Machine-learning estimates, not calculations

crystal	method	remark	result
AcH2(111) (Fm-3m)/RuO2(101) (P42/mnm) interface	ML-predicted r2SCAN+rVV10	-	work of separation per unit area 3.51 J/m^2
YRh2(110) (Fd-3m)/Ru7B3(11-20) (P63mc) interface	ML-predicted r2SCAN+rVV10	-	work of separation per unit area 4.53 J/m^2
Ca(001) deposited on SrO(001)	ML-predicted r2SCAN+rVV10	this method failed a lab check: a work of adhesion's change between two substrates	interface separation energy 0.6 J/m^2
Ni3N(0001) (P6322)/PtSn(10-11) (P63/mmc) interface	ML-predicted r2SCAN+rVV10	-	work of separation per unit area 3.22 J/m^2
MnPt(110) (P4/mmm)/LiNbO3(11-20) (R3c) interface	ML-predicted r2SCAN+rVV10	this method failed a lab check: work of separation	work of separation per unit area 1.51 J/m^2
W(110) (Im-3m)/Nb4O5(201) (P42/nmc) interface	ML-predicted r2SCAN+rVV10	-	work of separation per unit area 3.1 J/m^2
Co(10-10) (P63/mmc)/MnPt(001) (P4/mmm) interface	ML-predicted r2SCAN+rVV10	-	work of separation per unit area 4.26 J/m^2
Fm-3m HoN(100) on R-3c RhF3(10-14)	ML-predicted r2SCAN+rVV10	-	work of separation per unit area 2.78 J/m^2
ZnSiO3(110) (C2/c)/MgGeO3(110) (C2/c) interface	ML-predicted r2SCAN+rVV10	-	work of separation per unit area 1.39 J/m^2
Co(0001) deposited on Ti-terminated TiB2(0001)	ML-predicted r2SCAN+rVV10	this method has passed no lab check, and failed one on pairs that react	interface separation energy 5.27 J/m^2
TiSe(10-10) (P63/mmc)/Rb2Se(111) (Fm-3m) interface	ML-predicted r2SCAN+rVV10	this method failed a lab check: work of separation	work of separation per unit area 0.17 J/m^2
Co2B(101) (I4/mcm)/AlP(110) (F-43m) interface	ML-predicted r2SCAN+rVV10	this method failed a lab check: work of separation	work of separation per unit area 2.4 J/m^2